Machine-learning estimates, not calculations

monoclinic ZrO2, F substituting for O directly beside In substituting for Zr / ML-HSE06 / neutral binding energy: 4.96 eV
zinc-blende InP, complex of Li at an interstitial site and Cu substituting for In at nearest-neighbour separation / ML-HSE06 / binding energy, neutral complex from neutral partners: 1.69 eV